Neural-network predictions for materials that may not exist (not simulated directly)

Q: What does ML-r²SCAN+rVV10 give for Mn6 O11 P4 Rb10 in C2/c, no. 15 (calculated at 300 K)?
A: The lattice thermal conductivity without isotope scattering is 0.66 W m-1 K-1.

Q: What does ML-r²SCAN+rVV10 give for Ga3 Te6 Y1 in P3̄1c, no. 163 (temperature: 300)?
A: The mean κ_lat at 300 K with no phonon–isotope scattering (r2SCAN phonon BTE) is 1.44 W m-1 K-1.

Q: What does ML-r²SCAN give for C20H24N4O8 in P-1 (at 300 K)?
A: The lattice thermal conductivity without isotope scattering is 2.12 W m-1 K-1.

Q: What does ML-r²SCAN give for Ca5 H2 O8 Si2 in I2₁3, no. 199 (calculated at 300 K)?
A: The lattice thermal conductivity without isotope scattering is 1.59 W m-1 K-1.

Task: estimate the ML-r²SCAN+rVV10 result for As2 Ba2 Zn1 in Cmc2₁, no. 36 (calculated at 300 K).
Answer: lattice thermal conductivity without isotope scattering 1.33 W m-1 K-1

Q: What does ML-r²SCAN give for Cu2HgGeS4 in I-42m?
A: The mean κ_lat at 300 K with no phonon–isotope scattering (r2SCAN phonon BTE) is 1.79 W m-1 K-1.

Task: estimate the ML-r²SCAN result for Rb6Mg2Zn19P16 in P-1.
Answer: mean κ_lat at 300 K with no phonon–isotope scattering (r2SCAN phonon BTE) 1.28 W m-1 K-1

Q: What does ML-r²SCAN give for Cu2HgSiSe2S2 in C2?
A: The mean κ_lat at 300 K with no phonon–isotope scattering (r2SCAN phonon BTE) is 1.33 W m-1 K-1.

Q: What does ML-r²SCAN+rVV10 give for ordered Sb₂Te₁.₂₅Se₁.₂₅S₀.₅ in P2₁/c, no. 14 (calculated at 300 K)?
A: The lattice thermal conductivity without isotope scattering is 0.80 W m-1 K-1.

Q: What does ML-r²SCAN+rVV10 give for Ag2 S4 Sn1 Sr1 Te2 Th1 in P1̄, no. 2 (calculated at 300 K)?
A: The lattice thermal conductivity without isotope scattering is 0.67 W m-1 K-1.

Task: estimate the ML-r²SCAN+U result for Cr2 O12 Pd1 Sn1 Ta2 in P3m1, no. 156 (calculated at 300 K).
Answer: lattice thermal conductivity without isotope scattering 10.7 W m-1 K-1

Q: What does ML-r²SCAN give for K2(OH)Cl in P21/m?
A: The mean κ_lat at 300 K with no phonon–isotope scattering (r2SCAN phonon BTE) is 1.38 W m-1 K-1.

Q: What does ML-r²SCAN give for Cs2CdGeTe4 in I-42m (temperature: 300)?
A: The mean κ_lat at 300 K with no phonon–isotope scattering (r2SCAN phonon BTE) is 0.77 W m-1 K-1.

Task: estimate the ML-r²SCAN+rVV10 result for Ba1 Gd1 I4 in P1̄, no. 2 (calculated at 300 K).
Answer: lattice thermal conductivity without isotope scattering 0.54 W m-1 K-1

Q: What does ML-r²SCAN give for B1 Ge6 Na3 P10 in P4mm, no. 99?
A: The mean κ_lat at 300 K with no phonon–isotope scattering (r2SCAN phonon BTE) is 1.23 W m-1 K-1.

Task: estimate the ML-r²SCAN+rVV10 result for Ce1 Cs1 S4 Si1 in Pnma, no. 62.
Answer: mean κ_lat at 300 K with no phonon–isotope scattering (r2SCAN phonon BTE) 0.92 W m-1 K-1